Formula & Symmetry & Theory & High-frequency dielectric constant ε$_∞$ (r2SCAN) \\
\hline
InLaSr$_3$Te$_8$Y$_3$ & P-1 & ML-r²SCAN & 7.96 \\